Learned estimates of DFT results for known or invented materials (not simulated directly):

Pb2B2O5 (space group P4_12_12, #92) | ML-HSE06 | predicted spin-orbit-corrected direct band-gap energy: 4.0 eV
CaScPt (space group P-62m, #189) | ML-r²SCAN | optical reflectivity R at 550 nm: 54 %
NaMgMn2O4 (space group P-1) | ML-r2SCAN+U | stiffness coefficient c33: 233 GPa
Mg2Ru2In3 (space group P-1, #2) | ML-r²SCAN | figure of merit ρ_0λ: 28 ×10⁻¹⁶ Ω m²